Machine-learning estimates, not calculations

## monoclinic hafnium oxide, Se on the O site complexed with Fe on the Hf site
surrogate hybrid DFT (HSE06) results
remark: shallow levels aren't counted
(+/-) transition level above the valence band: 2.21 eV

## α-alumina (space group R-3c), N at an interstitial site complexed with C on the Al site
estimated hybrid DFT (HSE06) results
remark: shallow levels aren't counted
(0/2-) transition level above the valence band: 5.2 eV